Within ML-RPBE, the (010) surface of ordered Mg0.5Cd0.5S in Pna2_1 is found to have a *OH adsorption energy ΔE from RPBE of 1.09 eV.
Within ML-DFT (r2SCAN), the (01-12) surface of Na2Li6PtO6 in R-3 (from the bulk band edges) is found to have an E_vac − E_VBM of 3.44 eV.
ThNi2Zn9 in I4_1/amd was studied in ML-DFT (r2SCAN), where its formation energy per atom equals -0.28 eV per atom.
Within ML-DFT (r2SCAN), the (10-1) surface of Mg23PtSe24 in P-1 is found to have an E_vac − E_VBM of 4.80 eV.